Surrogate-model predictions

Q: What does ML-estimated hybrid DFT (HSE06) give for aluminum-vacancy-assisted migration of aluminum-site tantalum in θ-Al2O3 (C2/m) (2- charge state)?
A: The migration barrier is 2.73 eV.

Task: estimate the ML-predicted hybrid DFT (HSE06) result for a phosphorus–copper defect pair (P(C)–Cu(i)) in 4H-CSi.
Answer: binding energy (positive if they attract) (P_C(+1) + Cu_i(-1) → P_C–Cu_i(0)) 0.77 eV

Task: estimate the surrogate hybrid DFT (HSE06) result for Mg on C's site next to interstitial Cu in C (Fd-3m).
Answer: binding energy (positive if they attract) (Mg_C(-1) + Cu_i(+1) → Mg_C–Cu_i(0)) 3.41 eV

Task: estimate the estimated hybrid DFT (HSE06) result for an arsenic–potassium defect pair (As(Hf)–K(Hf)) in monoclinic HfO2 (remark: shallow levels aren't counted).
Answer: transition level below conduction band (-2/-4) 1.66 eV

Task: estimate the ML-predicted hybrid DFT (HSE06) result for a germanium–carbon defect pair (Ge(Si)–C(i)) in alpha-quartz O2Si (P3221).
Answer: binding energy (positive if they attract) (Ge_Si(0) + C_i(-2) → Ge_Si–C_i(-2)) 0.98 eV

Task: estimate the ML-hybrid DFT (HSE06) result for Nb on Al's site next to S on N's site in wurtzite AlN (P63mc) (remark: shallow levels aren't counted).
Answer: transition level above valence band (+2/+1) 2.95 eV

Task: estimate the ML-predicted hybrid DFT (HSE06) result for a fluorine–lithium defect pair (F(O)–Li(Si)) in sinoite (N2OSi2).
Answer: binding energy (positive if they attract) (F_O(+1) + Li_Si(-2) → F_O–Li_Si(-1)) 3.29 eV

Q: What does ML-predicted hybrid DFT (HSE06) give for a carbon–beryllium defect pair (C(As)–Be(i)) in AsGa?
A: The binding energy (positive if they attract) (C_As(-1) + Be_i(+2) → C_As–Be_i(+1)) is 1.09 eV.

Q: What does ML-predicted DFT (r2SCAN) give for As(i) migration in orthorhombic F3Y (Pnma) (1+ charge state)?
A: The migration barrier is 0.98 eV.

Task: estimate the ML-hybrid DFT (HSE06) result for a calcium–copper defect pair (Ca(Sn)–Cu(Sn)) in rutile O2Sn (remark: shallow levels aren't counted).
Answer: transition level above valence band (-2/-3) 2.01 eV

Task: estimate the ML-hybrid DFT (HSE06) result for a potassium–magnesium defect pair (K(Ge)–Mg(Si)) in zincblende Si0.5Ge0.5 (F-43m) (modeled as an ordered alloy).
Answer: binding energy (positive if they attract) (Fermi level at the conduction band's bottom) -0.16 eV

Q: What does ML-estimated hybrid DFT (HSE06) give for a niobium–tantalum defect pair (Nb(Zr)–Ta(Zr)) in monoclinic O2Zr?
A: The binding energy (positive if they attract) (Nb_Zr(-1) + Ta_Zr(0) → Nb_Zr–Ta_Zr(-1)) is 0.09 eV.

Task: estimate the ML-hybrid DFT (HSE06) result for a tellurium–vacancy defect pair (Te(O)–V(O)) in cubic O3Sc2.
Answer: binding energy (positive if they attract) (Te_O(-1) + v_O(-1) → Te_O–v_O(-2)) 1.06 eV

Q: What does surrogate hybrid DFT (HSE06) give for In on Si's site next to interstitial Be in diamond cubic Si (Fd-3m)?
A: The binding energy (positive if they attract) (between neutral defects) is 1.08 eV.

Q: What does ML-predicted hybrid DFT (HSE06) give for an arsenic–carbon defect pair (As(W)–C(S)) in 2H-S2W (P63/mmc)?
A: The binding energy (positive if they attract) (Fermi level at the conduction band's bottom) is -0.62 eV.

Task: estimate the ML-estimated hybrid DFT (HSE06) result for Li on Ga's site next to Sn on Ga's site in wurtzite GaN (P63mc) (remark: shallow levels aren't counted).
Answer: transition level above valence band (+1/0) 0.22 eV